To the reader: each result here is what a machine-learned model estimates the named functional would give, not a calculation or measurement. Some random noise has been added.

Checked the ML-predicted HSE06 pair stabilization energy (energy saved by combining two neutral defects into a neutral complex) for the F_i defect in the first coordination shell of a monovacancy in diamond and got 8.94 eV.
For an overlayer of Ti(0001) on orthorhombic perovskite-type LaScO3(010) with H at a dose of 8.2e14 cm^-2 at the buried interface (remark: not checked against measurements), ML-predicted r2SCAN gives the work of separation (relaxed, with the impurity staying on whichever surface gives the lower energy) as 1.87 J/m2.
The ML-predicted r2SCAN number for the solute segregation energy (energy with the dopant at its preferred interface site less that with it in the semiconductor) of a single Au interstitial at the interface that Si(001) forms with amorphous Y0.8Al0.2O1.5 (remark: an idealized interface; a learned potential made the glass) is -2.03 eV.
ML-predicted HSE06 | the nearest-neighbour pair of the Na interstitial and substitutional Si on the Se site in ZnSe (F-43m) | binding energy (energy released when two neutral defects form a neutral pair) | 2.2 eV
The pairing energy (isolated neutral defects minus neutral pair, positive if bound) for the 1NN complex of Si on the O sublattice with La occupying one Cu site in Cu2O (Pn-3m), according to ML-predicted HSE06, is 0.79 eV.
The ML-predicted r2SCAN relaxed work of separation (cost per unit area of detaching the film, with the impurity on the more favourable face) for the interface between Ni(111) and rhombohedral trifluoride-type AlF3(11-20) containing 4.3 atoms of S per square nanometre (remark: not checked against measurements) is 0.1 J/m2.
With exchange and correlation described by ML-predicted HSE06, the total complex binding energy (summed formation energies of the neutral constituents minus that of the neutral cluster) for the dopant-decorated vacancy ZnBiV in Ge is 2.5 eV.
With exchange and correlation described by ML-predicted r2SCAN, the best-site segregation energy for the Bi-on-Si substitution at the boundary between Si(111) and a film of Ni3Ge (remark: an idealized interface) is -0.75 eV.
According to ML-predicted HSE06, the trapping energy (energy released when the neutral cluster binds one more neutral interstitial) for the Ni_i defect attached to a vacancy whose nearest neighbours include four S in Si (Fd-3m) equals 0.43 eV.
For a system consisting of substitutional Be at the boundary between Ge(110) and a film of RhSi (remark: an idealized interface), the ML-predicted r2SCAN segregation energy (negative when the best interface site is more stable than a site inside the semiconductor) is -1.2 eV.
